Estimates, from a fitted model

For each compound: ML-estimated fundamental gap [eV]; ML-estimated thermal conductivity [W/(m K)]; ML-estimated volume per atom V₀ [Å³]; ML-estimated optical dielectric constant; ML-estimated static dielectric constant
C2/m CaSiP2O8 8.0 4.14 11.02 2.77 7.8
FeTeAs 0.28 6.9 18.02 22.5 31.8
RbCdB3O5.9Br0.1 4.2 2.13 13.35 2.56 5.9
Al0.7Cd0.3Sb0.45Te0.55 1.8 2.41 30.1 8.6 11.3
Zn0.3Cd0.7Te 1.7 2.57 31.7 7.2 10.2
Dy2GeO5 5.4 3.31 13.87 3.51 11.5
Cs4CuZr2O7 2.4 1.18 20.6 3.37 11.9
Yb2S0.9Se2.1 1.7 1.64 24.2 7.5 15.6